entry: SrCdS<sub>2</sub> | ML-estimated Young's modulus | 70 GPa